Within ML-r2SCAN, SrPd2Zn3 (Cmcm) is found to have an interband ε2 (5 eV) of 4.44.